Q: What does ML-HSE06 on a learned potential's paths give for O vacancy hopping in RuBa₂O₄ (I4/mmm, tetragonal) (ion charge: -2, path: the easiest)?
A: The E_mig is 1.54 eV.